Machine-learning estimates for known or invented materials:

Sr$_4$AlSi$_3$ (strontium aluminum silicide) [Pmm2, orthorhombic] was studied in ML-r2SCAN, where its elastic stiffness C66 equals 41.3 GPa.
ZrMgRhHf intermetallic [F$\bar{4}$3m, cubic] was studied in ML-r2SCAN, where its reflectance at 550 nm equals 44.5 %.
Within ML-r2SCAN+rVV10 and r2SCAN, AgIn3N2Se2 [P-4m2] is found to have a largest shear piezoelectric strain coefficient of 10.3 pC/N.
Cu$_2$VAl intermetallic [Fm$\bar{3}$m, cubic] was studied in ML-r2SCAN, where its vibrational free energy F$_{vib}$ at T = 200 K equals 18.7 meV per atom.
Sr$_2$AlSn$_3$ intermetallic [C2/m, monoclinic] was studied in ML-r2SCAN, where its T$_{Debye}$ equals 202 K.
Hf$_3$SnN$_2$ (hafnium tin nitride) [P6$_3$/mmc, hexagonal] was studied in ML-r2SCAN, where its reflectance at 650 nm equals 64.8 %.
Within ML-r2SCAN with HSE06 band edges, a N dopant on an O site in LaSb$_5$O$_{12}$ [R$\bar{3}$m, rhombohedral] (defect formation energy minimized over growth conditions) (remark: further charges may be stable) is found to have a formation energy (charge 0, Fermi level at VBM) of 3.56 eV.
Within ML-r2SCAN, the neutral Bi vacancy in Bi$_2$CrRh$_5$B$_2$ (bismuth chromium rhodium boride) [I$\bar{4}$m2, tetragonal] (Bi-rich) is found to have a total magnetic moment change ΔM of 0.04 Bohr magnetons.
Sc$_5$Ir$_4$Sn intermetallic [Cmmm, orthorhombic] was studied in ML-r2SCAN, where its electronic density of states at the Fermi level N(E$_F$) equals 0.304 per eV per atom.
Cu$_2$Au$_2$Pd intermetallic [C2/m, monoclinic] was studied in ML-r2SCAN, where its σ$_{abs}$/V for a small spherical nanoparticle in water at λ = 700–1350 nm equals 4.54 μm²/μm³.
Mg3ZnSe4 [Pmn21] was studied in ML-r2SCAN, where its Young's modulus equals 51 GPa.
SrGd$_2$Si$_3$O$_{10}$ [P2$_1$/m, monoclinic] was studied in ML-HSE06, where its R (below E$_g$) equals 0.071.